According to ML-HSE06 + SOC, GaSb/Al0.4375Ga0.5625Sb on InAs(001) (remark: this method failed a lab check) has a VBO (GaSb relative to Al₀.₄₃₇₅Ga₀.₅₆₂₅Sb) of 0.2 eV. According to ML-HSE06 + SOC, the In₀.₅Ga₀.₅As/In₀.₄₃₇₅Al₀.₁₈₇₅Ga₀.₃₇₅As heterojunction on InP(001) (remark: this method failed a lab check) has a VBO (In₀.₅Ga₀.₅As relative to In₀.₄₃₇₅Al₀.₁₈₇₅Ga₀.₃₇₅As) of 0.1 eV.